{"formula": "orthorhombic As1 K1 Li1 Na1", "sg": "Pmn2₁, No. 31", "case": "(100)-oriented surface", "xc": "ML-r²SCAN", "γ_surf [J m⁻²]": 0.36}
{"formula": "amorphous Cu82Al18 oxynitride with 16% N", "xc": "ML-r2SCAN with HSE06's shift", "remark": "a learned potential made the glass; this method failed a lab check", "predicted Tauc optical gap [eV]": 3.04}
{"formula": "SrHfO₃/Ba₀.₅Sr₀.₅Zr₀.₇₅Sn₀.₂₅O₃, coherently strained to (001)-oriented BaSnO₃", "xc": "an ML model of a dielectric-dependent hybrid + SOC", "remark": "this method failed a lab check", "electron barrier from SrHfO₃ into Ba₀.₅Sr₀.₅Zr₀.₇₅Sn₀.₂₅O₃ [eV]": -0.41}
{"formula": "TaIr2Cu", "sg": "I4/mmm", "case": "(116) surface", "xc": "ML-r²SCAN", "work function Φ [eV]": 4.72}
{"formula": "a-Ga₀.₄₃Al₀.₃₈Y₀.₁₉Ox", "xc": "an ML model of a learned potential", "ρ [g/cm3]": 4.01}
{"formula": "trigonal Ge2 K2 S2 Se4 Zn3", "sg": "P3m1, No. 156", "xc": "ML-r²SCAN", "r2SCAN high-frequency relative permittivity": 6.42}
{"formula": "film of cubic NaBr(100) on perovskite GdGaO₃(100)", "xc": "ML-r2SCAN+rVV10 with HSE06 band edges", "remark": "4f levels left out", "hole barrier from NaBr into GdGaO₃ [eV]": 0.53}
{"formula": "Mn3CuPd2Br4Cl8", "sg": "P1", "xc": "ML-HSE", "electronic dielectric constant": 4.43}
{"formula": "Ru(0001) coating on CaMoO₄(112) (scheelite type)", "xc": "ML-r2SCAN+rVV10", "remark": "this method failed a lab check", "W_sep [J m⁻²]": 1.07}
{"formula": "Zn2(SO4)(OH)2", "sg": "C2/c", "case": "Zn vacancy, in the growth that favours it most", "xc": "ML-r2SCAN with HSE06 band edges", "remark": "further charges may be stable", "midgap formation energy [eV]": 2.24}
{"formula": "LaFe3AgP3O16", "sg": "P1", "xc": "ML-r2SCAN+U", "compression modulus [GPa]": 91}
{"formula": "tetragonal Al1 Ge11 Mn1 Ni6", "sg": "I4/mcm, No. 140", "xc": "ML-r²SCAN", "formation energy from the elements [eV per atom]": -0.11}